Machine-learning estimates, not calculations

Formula; Method; Remark; Work of separation W_sep [J/m2]
RuAl(110) on CdF2(111) (fluorite structure); ML-r²SCAN+rVV10; this method failed a lab check: a work of adhesion's change between two substrates; 1.1
P4/mbm Mo₃B₂(100) deposited on I4̄2m Cu₂HgSiTe₄(001); ML-r²SCAN+rVV10; this method failed a lab check: work of separation; 2.6
Fm3̄m ZrB₁₂(100) deposited on P6₃mc GaN(101̄0); ML-r²SCAN+rVV10; this method failed a lab check: work of separation; 2.8
Fm3̄m BaS(100) deposited on P4/mmm K₂PdCl₄(001); ML-r²SCAN+rVV10; -; 0.3
P6/mmm SrAg₅(0001) deposited on Pnnm PtGe₂(010); ML-r²SCAN+rVV10; -; 1.8
Fm3̄m TbTe(100) deposited on Im3̄m Cr(111); ML-r²SCAN+rVV10; -; 1.8
Fd3̄m MgRh₂O₄(100) deposited on Pm3̄m BaSnO₃(110); ML-r²SCAN+rVV10; -; 2.6
Pnma FeB(210) deposited on I4̄3m Li₃NbO₄(100); ML-r²SCAN+rVV10; this method failed a lab check: work of separation; 0.9
Pmmn Cu₃Sn(001) deposited on P4₂/mnm MnO₂(100); ML-r²SCAN+rVV10; this method failed a lab check: work of separation; 1.5
I4/mmm TiAl₃(001) deposited on P2₁/c LaTaO₄(001); ML-r²SCAN+rVV10; this method failed a lab check: work of separation; 1.4
P4/mmm Sr₂Nb₅O₉(001) deposited on I4/mcm Hf₂Si(101); ML-r²SCAN+rVV10; -; 2.1
P4/nmm NaMgAs(001) deposited on Pnnm OsSb₂(110); ML-r²SCAN+rVV10; -; 0.7